Estimated by a model fitted to DFT

Formula & Theory & Remark & Work of separation [J/m²] \\
\hline
Ta$_2$B(001) (I4/mcm) on BaTiO$_3$(100) (P4mm) & ML-estimated r2SCAN+rVV10 & this method failed a lab check: work of separation & 3.45 \\
NdTe(100) (Fm$\bar{3}$m) on TaTe$_4$(110) (P4/mcc) & ML-estimated r2SCAN+rVV10 & - & 0.8 \\
ScS(100) (Fm$\bar{3}$m) on Ti$_3$AlN(100) (Pm$\bar{3}$m) & ML-estimated r2SCAN+rVV10 & - & 1.5 \\
P63/mcm Zr5Si3(10-10) on Fm-3m SrO(100) & ML-estimated r2SCAN+rVV10 & this method failed a lab check: work of separation & 1.29 \\
Ti$_2$O$_3$(01$\bar{1}$2) (R$\bar{3}$c) on Co(110) (Fm$\bar{3}$m) & ML-estimated r2SCAN+rVV10 & - & 2.99 \\
MgAl$_2$Se$_4$(0001) (R$\bar{3}$m) on YOF(01$\bar{1}$2) (R$\bar{3}$m) & ML-estimated r2SCAN+rVV10 & - & 0.4 \\
P6422 TaSi2(0001) on P-3m1 CaMg2N2(0001) & ML-estimated r2SCAN+rVV10 & this method failed a lab check: work of separation & 1.55 \\
TaN(10$\bar{1}$0) (P$\bar{6}$m2) on SmRh(110) (Pm$\bar{3}$m) & ML-estimated r2SCAN+rVV10 & - & 2.54 \\